Machine-learning estimates, not calculations

- film of ditungsten carbide (111) [Pbcn] on rubidium hexachlorostannate (100) [Fm-3m]: ML-predicted r2SCAN+rVV10 (remark: this method failed a lab check: work of separation) work of separation W_sep 0.7 J/m²
- film of SrPd5(0001) [P6/mmm] on CoPt(100) [P4/mmm]: ML-predicted r2SCAN+rVV10 work of separation W_sep 3.8 J/m²
- film of cadmium diphosphide (100) [Pna2_1] on InSbS3(001) [Pnma]: ML-predicted r2SCAN+rVV10 work of separation W_sep 0.4 J/m²
- film of zirconium carbide (100) [Fm-3m] on Cr5B3(001) [I4/mcm]: ML-predicted r2SCAN+rVV10 work of separation W_sep 4.4 J/m²
- film of Li2PdO2(011) [Immm] on manganese(II) fluoride (101) [P4_2/mnm]: ML-predicted r2SCAN+rVV10 work of separation W_sep 0.9 J/m²
- platinum(001) coating on Si-terminated lanthanum oxyorthosilicate (010) (X1 oxyorthosilicate type): ML-predicted r2SCAN+rVV10 (remark: this method failed a lab check: a work of adhesion's change between two substrates) work of separation W_sep 0.9 J/m²
- film of magnesium diboride (10-11) [P6/mmm] on palladium silicide (11-21) [P-62m]: ML-predicted r2SCAN+rVV10 work of separation W_sep 2.4 J/m²
- film of cobalt(0001) [P6_3/mmc] on yttrium phosphide (100) [Fm-3m]: ML-predicted r2SCAN+rVV10 work of separation W_sep 2.2 J/m²
- film of Mo3B2(110) [P4/mbm] on cuprous oxide (110) [Pn-3m]: ML-predicted r2SCAN+rVV10 (remark: this method failed a lab check: work of separation) work of separation W_sep 3 J/m²
- film of ZnPdF6(01-12) [R-3] on gallium oxide (01-12) [R-3c]: ML-predicted r2SCAN+rVV10 work of separation W_sep 1 J/m²
- film of SrBiO3(011) [P2_1/c] on molybdenum ditelluride (0001) [P6_3/mmc]: ML-predicted r2SCAN+rVV10 work of separation W_sep 0.3 J/m²
- P4/mmm Ba2Nb5O9(001) on I-42d CuBSe2(101): ML-predicted r2SCAN+rVV10 (remark: this method failed a lab check: work of separation) work of separation W_sep 0.9 J/m²